Q: What does ML-r²SCAN+rVV10 with HSE06 band edges give for Ir (111)/MgF2 (110) (rutile type)?
A: The electron Schottky barrier is 3.6 eV.